ML estimates (not simulated directly):

K₂Zn₉In₉Ga₃Te₃₂ (space group I-4) / ML-HSE06 / predicted E_g^dir 1.39 eV
NaMg2AlS4 (space group C2/m) / ML-HSE06 / predicted E_g^dir 3.93 eV
Sr₇Nb₄MoO₂₀ (space group P-3m1) / ML-HSE06 / predicted E_g^dir 3.55 eV
CsMg₂(HPO₄)(PO₄) (space group P-1) / ML-HSE06 / predicted E_g^dir 6.83 eV
ZnVO(AsO₄) (space group C2/c) / ML-r2SCAN+U / predicted E_g^dir 1.08 eV
LuAlTa₂O₈ (space group P2) / ML-HSE06 / predicted E_g^dir 5.64 eV
Cs₂EuBr₄ (space group I4/mmm) / ML-HSE06 / predicted E_g^dir 2.82 eV
C₃H₆NO₅PZn (space group P2₁/c) / ML-HSE06 / predicted E_g^dir 6.68 eV
CaReO₃ (space group C2/m) / ML-r²SCAN / predicted E_g^dir 1.13 eV
ZnBi₂O₄ (space group P1) / ML-HSE06 / predicted E_g^dir 3.40 eV
C8H14CuN4O6 (space group P21) / ML-HSE06 / predicted E_g^dir 4.17 eV
RaCaCl₂F₂ (space group P4/nmm) / ML-r²SCAN / predicted E_g^dir 6.02 eV
Al4O3F9 (space group P1) / ML-HSE06 / predicted E_g^dir 4.15 eV
Sr3P2Se8 (space group P42/ncm) / ML-HSE06 / predicted E_g^dir 1.90 eV
Cs₂V₄SbAsO₁₆ (space group P-4) / ML-HSE06 / predicted E_g^dir 4.23 eV
GdYO₂Br₂ (space group P4mm) / ML-r2SCAN+rVV10 / predicted E_g^dir 4.34 eV